Estimates, from a fitted model

# ML-estimated highest phonon frequency [cm⁻¹]; ML-estimated thermal conductivity [W/(cm K)]; ML-estimated hardness H [GPa]
W2Nd2O3, 544, 0.044, 10
In3Y0.15Ho0.85, 166, 0.47, 1.1
monoclinic Sb2PO4F (space group #15), 1021, 0.018, 3.3
rhombohedral Fe3MoO6 (space group #146), 747, 0.027, 5.5
NaIn0.94Fe0.06O2, 524, 0.050, 4.2
SnHfV, 255, 0.063, 4.6
BaGa2O4, 808, 0.037, 5.9
SrGaCH, 1951, 0.058, 5.7
Ga5C3N, 891, 0.076, 10
Tl2YNaF6, 455, 0.008, 1.7
GdGa3Bi4O12, 738, 0.013, 5.3
CoF, 330, 0.12, 2.5
Cs2Hf0.99Re0.01Cl6, 320, 0.0071, 0.9
cubic Fe0.94Cr0.06Te2 (space group #205), 262, 0.025, 3.3
BaKS2O8, 1214, 0.016, 1.5
CaB2, 733, 0.53, 15